Q: What does ML-r2SCAN+rVV10 give for amorphous 82.4CaO·17.6Bi₂O₃ (remark: a learned potential made the glass)?
A: The mass per unit volume is 5.1 g/cc.

Q: What does ML-r2SCAN+rVV10 give for amorphous 89.7CaO·7.2TiO₂·3.1Al₂O₃ (remark: a learned potential made the glass)?
A: The mass per unit volume is 3.0 g/cc.

Task: estimate the ML-r2SCAN+rVV10 result for amorphous Al15Te85 (remark: a learned potential made the glass).
Answer: mass per unit volume 5.3 g/cc

Q: What does ML-r2SCAN+rVV10 give for amorphous Ag12As6S82 (remark: a learned potential made the glass)?
A: The mass per unit volume is 3.0 g/cc.

Task: estimate the ML-r2SCAN+rVV10 result for amorphous Al₀.₅₅Si₀.₄₅O₀.₅₄₆N₀.₇₈₆ (remark: a learned potential made the glass).
Answer: mass per unit volume 3.0 g/cc

Task: estimate the ML-r2SCAN+rVV10 result for amorphous Zn36Ag35Sn29 oxide (remark: a learned potential made the glass).
Answer: mass per unit volume 6.7 g/cc

Q: What does ML-r2SCAN+rVV10 give for amorphous Co78B22 oxide (remark: a learned potential made the glass)?
A: The mass per unit volume is 4.8 g/cc.

Q: What does ML-r2SCAN+rVV10 give for amorphous Sb₂₀Te₈₀ (at.%) (remark: a learned potential made the glass)?
A: The mass per unit volume is 5.9 g/cc.

Q: What does ML-r2SCAN+rVV10 give for amorphous (HfO₂)₀.₇₆(TeO₂)₀.₂₄ (remark: a learned potential made the glass)?
A: The mass per unit volume is 8.2 g/cc.

Task: estimate the ML-r2SCAN+rVV10 result for amorphous 72.6HfO₂·20.4La₂O₃·7Sc₂O₃ (remark: a learned potential made the glass).
Answer: mass per unit volume 7.8 g/cc

Q: What does ML-r2SCAN+rVV10 give for amorphous Nb₃₅Ge₃₁Si₁₂Se₂₂ (remark: a learned potential made the glass)?
A: The mass per unit volume is 6.2 g/cc.

Task: estimate the ML-r²SCAN result for amorphous W55Hf45 (remark: a learned potential made the glass).
Answer: mass per unit volume 15.8 g/cc